Learned estimates of DFT results for real and hypothetical materials.

SnO2-In2O3-Ga2O3 glass (molar ratio 66.7:26:7.3)
functional: ML-r²SCAN+rVV10
remark: a learned potential made the glass
Young's modulus: 120 GPa

SnO2-In2O3-Ga2O3 glass (molar ratio 56.1:26.6:17.3)
functional: ML-r²SCAN+rVV10
remark: a learned potential made the glass
Young's modulus: 119 GPa